CsRbTe2 (space group Cmce)
functional: ML-G0W0 with spin-orbit coupling
predicted band gap Eg: 2.24 eV

KFeSnO4 (space group Imma)
functional: ML-DFT-HSE06
predicted band gap Eg: 3.56 eV

DyHf7O15F (space group P1)
functional: ML-DFT-HSE06
remark: 4f levels left out
predicted band gap Eg: 6.06 eV

C6H7N3O (space group C2/c)
functional: ML-DFT-HSE06
predicted band gap Eg: 4.14 eV

BaSr4Zn2Sb8As4 (space group Cc)
functional: ML-DFT-HSE06
predicted band gap Eg: 0.54 eV

Fr3KZnHg2S5 (space group I4_1/acd)
functional: ML-DFT-HSE06
predicted band gap Eg: 2.74 eV

Zr5V2Se4 (space group R-3m)
functional: ML-DFT-HSE06
predicted band gap Eg: 0.00 eV

Li2Sc2HfC2O2 (space group R-3m)
functional: ML-DFT-HSE06
predicted band gap Eg: 0.67 eV